# Predictions of a model fitted to DFT for known or invented materials

Q: What does ML-r2SCAN give for orthorhombic YRu2As3 (Cmcm, no. 63)?
A: The solar absorptance at zero transmittance is 48.2 %.

Q: What does ML-r2SCAN give for tetragonal TaTiNb4In2Pt2 (P4/mmm, no. 123)?
A: The solar absorptance at zero transmittance is 39.5 %.